{"compound": "tetragonal Ba2HfO4", "space_group": "I4/mmm", "system": "Sm substituting for Ba", "method": "ML-r²SCAN with HSE06 band edges", "remark": "further charges may be stable; 4f levels left out", "(+/0) charge transition level above the VBM [eV]": 4.80}
{"compound": "orthorhombic YBO2Se", "space_group": "Cmc2_1", "system": "Cl substituting for O", "method": "ML-r²SCAN with HSE06 band edges", "remark": "further charges may be stable", "(+/0) charge transition level above the VBM [eV]": 2.52}
{"compound": "CuO", "space_group": "Fm-3m", "system": "F on O's site", "method": "ML-hybrid DFT (HSE06)", "remark": "further charges may be stable", "(+/0) charge transition level above the VBM [eV]": 1.58}
{"compound": "tetragonal K2UO4", "space_group": "I4/mmm", "system": "Pr substituting for K", "method": "ML-r²SCAN with HSE06 band edges", "remark": "further charges may be stable; 4f levels left out", "(+/0) charge transition level above the VBM [eV]": 3.18}
{"compound": "tetragonal Ca8P4N9", "space_group": "I4_1/a", "system": "Se substituting for P", "method": "ML-r²SCAN with HSE06 band edges", "remark": "further charges may be stable", "(+/0) charge transition level above the VBM [eV]": 0.61}
{"compound": "triclinic Rb2SiS3", "space_group": "P-1", "system": "native Rb interstitial", "method": "ML-r²SCAN+rVV10 with HSE06 band edges", "remark": "further charges may be stable", "(+/0) charge transition level above the VBM [eV]": 3.34}
{"compound": "cubic AlN", "space_group": "F-43m", "system": "O substituting for N", "method": "ML-r²SCAN with HSE06 band edges", "remark": "further charges may be stable", "(+/0) charge transition level above the VBM [eV]": 4.46}
{"compound": "Sr2GaSbO6", "space_group": "I4/m", "system": "Cl on O's site", "method": "ML-DD-RSH-CAM", "remark": "further charges may be stable", "(+/0) charge transition level above the VBM [eV]": 4.42}
{"compound": "triclinic BaCdAs2O7", "space_group": "P-1", "system": "native O interstitial", "method": "ML-r²SCAN with HSE06 band edges", "remark": "further charges may be stable", "(+/0) charge transition level above the VBM [eV]": 1.39}
{"compound": "cubic Cu3VSe4", "space_group": "P-43m", "system": "Tb substituting for Cu", "method": "ML-r²SCAN with HSE06 band edges", "remark": "further charges may be stable; 4f levels left out", "(+/0) charge transition level above the VBM [eV]": 0.97}
{"compound": "orthorhombic CdGa2O4", "space_group": "Imma", "system": "O vacancy defect", "method": "ML-r²SCAN with HSE06 band edges", "remark": "further charges may be stable", "(+/0) charge transition level above the VBM [eV]": 2.21}
{"compound": "Cu2HgIn2S5", "space_group": "Cm", "system": "La on Hg's site", "method": "ML-hybrid DFT (HSE06)", "remark": "further charges may be stable", "(+/0) charge transition level above the VBM [eV]": 0.71}
{"compound": "trigonal Li2BaSrSb2", "space_group": "P-3m1", "system": "La substituting for Ba", "method": "ML-r²SCAN+rVV10 with HSE06 band edges", "remark": "further charges may be stable", "(+/0) charge transition level above the VBM [eV]": 0.89}
{"compound": "BaBeGa2Si2P6", "space_group": "P-1", "system": "P on Ga's site", "method": "ML-hybrid DFT (HSE06)", "remark": "further charges may be stable", "(+/0) charge transition level above the VBM [eV]": 1.05}
{"compound": "RaO", "space_group": "P63/mmc", "system": "O vacancy", "method": "ML-r²SCAN with HSE06 band edges", "remark": "further charges may be stable", "(+/0) charge transition level above the VBM [eV]": 3.10}
{"compound": "tetragonal PdSe", "space_group": "P4_2/mbc", "system": "interstitial Au atom", "method": "ML-hybrid DFT (HSE06)", "remark": "further charges may be stable", "(+/0) charge transition level above the VBM [eV]": 0.88}
{"compound": "Ba2GaGeN", "space_group": "P21/m", "system": "La on Ba's site", "method": "ML-r²SCAN+rVV10 with HSE06 band edges", "remark": "further charges may be stable", "(+/0) charge transition level above the VBM [eV]": 0.35}
{"compound": "rhombohedral Ce2(CN2)3", "space_group": "R-3c", "system": "Si substituting for N", "method": "ML-hybrid DFT (HSE06)", "remark": "further charges may be stable", "(+/0) charge transition level above the VBM [eV]": 1.45}
{"compound": "Zn2TeS", "space_group": "I-42d", "system": "Te on Zn's site", "method": "ML-hybrid DFT (HSE06)", "remark": "further charges may be stable", "(+/0) charge transition level above the VBM [eV]": 0.83}
{"compound": "Ag2InGaO4", "space_group": "P-3m1", "system": "Sn on In's site", "method": "ML-DD-RSH-CAM", "remark": "further charges may be stable", "(+/0) charge transition level above the VBM [eV]": 2.40}
{"compound": "triclinic LaTeO4Br", "space_group": "P-1", "system": "O vacancy defect", "method": "ML-r²SCAN with HSE06 band edges", "remark": "further charges may be stable", "(+/0) charge transition level above the VBM [eV]": 1.15}
{"compound": "orthorhombic Zn2VN3", "space_group": "Cmc2_1", "system": "Al substituting for Zn", "method": "ML-hybrid DFT (HSE06)", "remark": "further charges may be stable", "(+/0) charge transition level above the VBM [eV]": 2.22}
{"compound": "orthorhombic SrSc2O4", "space_group": "Pnma", "system": "Cl substituting for O", "method": "ML-r²SCAN with HSE06 band edges", "remark": "further charges may be stable", "(+/0) charge transition level above the VBM [eV]": 4.94}
{"compound": "monoclinic Tl2WSe4", "space_group": "C2", "system": "I substituting for Se", "method": "ML-hybrid DFT (HSE06)", "remark": "further charges may be stable", "(+/0) charge transition level above the VBM [eV]": 1.23}
{"compound": "hexagonal Ra4Nb2O9", "space_group": "P6_3/m", "system": "Ta substituting for Ra", "method": "ML-hybrid DFT (HSE06)", "remark": "further charges may be stable", "(+/0) charge transition level above the VBM [eV]": 4.08}
{"compound": "hexagonal Hf2N2Se", "space_group": "P6_3/mmc", "system": "Pb substituting for N", "method": "ML-r²SCAN with HSE06 band edges", "remark": "further charges may be stable", "(+/0) charge transition level above the VBM [eV]": 1.07}
{"compound": "tetragonal Ag2MgSiTe4", "space_group": "I-42m", "system": "antisite Mg on the Ag sublattice", "method": "ML-hybrid DFT (HSE06)", "remark": "further charges may be stable", "(+/0) charge transition level above the VBM [eV]": 1.42}
{"compound": "triclinic ScAl6InO12", "space_group": "P-1", "system": "native Al interstitial", "method": "ML-hybrid DFT (HSE06)", "remark": "further charges may be stable", "(+/0) charge transition level above the VBM [eV]": 5.67}
{"compound": "monoclinic C2H8N10", "space_group": "P2_1/c", "system": "interstitial Y atom", "method": "ML-r²SCAN with HSE06 band edges", "remark": "further charges may be stable", "(+/0) charge transition level above the VBM [eV]": 3.58}
{"compound": "BaZn(BO3)F", "space_group": "P-6", "system": "Cl on O's site", "method": "ML-DD-RSH-CAM", "remark": "further charges may be stable", "(+/0) charge transition level above the VBM [eV]": 6.48}
{"compound": "trigonal CaPb2N2", "space_group": "P-3m1", "system": "native Pb interstitial", "method": "ML-hybrid DFT (HSE06)", "remark": "further charges may be stable", "(+/0) charge transition level above the VBM [eV]": 1.05}
{"compound": "SrTiN2", "space_group": "P4/nmm", "system": "interstitial H", "method": "ML-hybrid DFT (HSE06)", "remark": "further charges may be stable", "(+/0) charge transition level above the VBM [eV]": 1.96}